Estimated by a model fitted to DFT

crystal; theory; remark; work of separation [J/m²]
V₂AlC(0001) (P6₃/mmc) on top of Zr₃AlN(001) (Cmcm); estimated r2SCAN+rVV10; -; 3.88
Pt(001)/wurtzite-type AlN(112̄0) interface; estimated r2SCAN+rVV10; this method failed its lab check; 2.77
CdS(100) (F4̄3m) on top of PbClF(001) (P4/nmm); estimated r2SCAN+rVV10; -; 0.51
TiAl(101)/orthorhombic perovskite-type LaScO₃(100) interface; estimated r2SCAN+rVV10; this method failed a lab check: a work of adhesion's change between two substrates; 1.78